{"compound": "amorphous Co61P10Ge12Zr17", "method": "ML-r²SCAN", "remark": "a learned potential made the glass", "formation energy [eV per atom]": -0.3}
{"compound": "amorphous Si55Ca29B16 oxynitride with 39% N", "method": "ML-r2SCAN+rVV10", "remark": "a learned potential made the glass", "formation energy [eV per atom]": -2.3}